| crystal | space group | system | functional | remark | result |
|---|---|---|---|---|---|
| amorphous SiO2/HfO2 stack with an oxide layer whose cations are 75% lanthanum and 25% tellurium | - | - | ML-r2SCAN meta-GGA | a learned potential made the glass; this method failed a lab check; the HfO2 is largely crystalline | Vth change -0.617 V |
| Pt on a H-terminated diamond(100) substrate | - | - | ML-r2SCAN meta-GGA | - | interfacial energy 1.94 J/m2 |
| Sb2P2SeSO6 | R3c, No. 161 | - | ML-r2SCAN+rVV10 | - | ΔEf -1.58 eV atom⁻¹ |
| Na4Zn2CdO5 | P-4m2, No. 115 | - | ML-r2SCAN meta-GGA | - | effective mass (holes) 2.26 m_e |
| ZrPt3 on an InAs(100) substrate | - | - | ML-r2SCAN meta-GGA | - | interfacial energy 1.01 J/m2 |
| monolayer WSi2N4 on Cu(100) | - | - | ML-r2SCAN+rVV10 | - | unrelaxed work of adhesion 0.48 J/m2 |
| ZrN(100) on a Sr2Sn(100) substrate | - | - | ML-r2SCAN+rVV10 with HSE06 band edges | this method failed a lab check | n-type Schottky barrier 0.08 eV |
| Bi(0001) in contact with LaScO3(001) (orthorhombic perovskite structure) | - | - | ML-r2SCAN+rVV10 | this method failed a lab check | reversible work per unit area to separate the interface into two free surfaces 0.39 J/m2 |
| NaScSrTe3 | C2/c, No. 15 | - | ML-r2SCAN+rVV10 | - | electron effective mass 0.78 m_e |
| Ca2YRbS4 | P2/m, No. 10 | - | ML-HSE06 hybrid DFT | - | estimated energy band gap 3.12 eV |
| Sr2GeTe4 | P21/m | - | ML-HSE06 hybrid DFT | - | estimated energy band gap 0.78 eV |
| Ca4Mg3Al5 | P63/mmc | - | ML-r2SCAN+rVV10 | - | G 35.6 GPa |
| Na6Sr4Zn5As8 | Pn-3, No. 201 | interstitial Ni atom, in the growth that favours it most | ML-r2SCAN+rVV10 with HSE06 band edges | further charges may be stable | formation energy with the Fermi level at midgap 1.36 eV |
| Hg8Tl | I4/mmm, No. 139 | neutral vacancy on the Tl sublattice, Tl-rich | ML-r2SCAN meta-GGA | - | energy of formation 0.46 eV |
| Th4Ta2TiAg2 | P4mm, No. 99 | - | ML-r2SCAN meta-GGA | - | plasma energy 3.84 eV |
| V6Al2C | Immm | - | ML-r2SCAN meta-GGA | - | plasma energy 2.02 eV |